ZnLaGeBr (space group P4/nmm); ML-hybrid DFT (HSE06); predicted band gap 0.00 eV
La2Te2S (space group Cmc21); ML-hybrid DFT (HSE06); predicted band gap 1.49 eV
ZrLuRb3O4F2 (space group Pc); ML-hybrid DFT (HSE06); predicted band gap 4.96 eV
SrInRhO5 (space group C2/c); ML-hybrid DFT (HSE06); predicted band gap 1.32 eV
UGeO4 (space group P63/mmc); ML-hybrid DFT (HSE06); predicted band gap 2.92 eV
Sr3CaH4F4 (space group Pm); an ML model of an optimally tuned hybrid with spin-orbit coupling; predicted band gap 6.44 eV
MnBa2O3F (space group P4/nmm); ML-hybrid DFT (HSE06); predicted band gap 0.49 eV
V6Ni5TeO24 (space group R3); ML-hybrid DFT (HSE06); predicted band gap 1.66 eV
Sn3Al2Ca3As8P4 (space group P-1); ML-hybrid DFT (HSE06); predicted band gap 0.87 eV
DyAc4KSe3O6 (space group Cm); ML-hybrid DFT (HSE06) (remark: 4f levels left out); predicted band gap 2.69 eV
VAl3O7 (space group Cmcm); ML-hybrid DFT (HSE06); predicted band gap 2.94 eV
Nd2SrO4 (space group P1); ML-DD-RSH-CAM with r2SCAN's spin-orbit coupling (remark: 4f levels left out); predicted band gap 5.88 eV
CsPH (space group Amm2); ML-hybrid DFT (HSE06); predicted band gap 2.18 eV
In4HgBr5 (space group P4/m); ML-hybrid DFT (HSE06); predicted band gap 0.06 eV
Ga3Tl2RbF12 (space group R-3m); ML-hybrid DFT (HSE06); predicted band gap 6.44 eV
Hg7Ca7Na14Sb15P5 (space group P23); ML-hybrid DFT (HSE06); predicted band gap 0.90 eV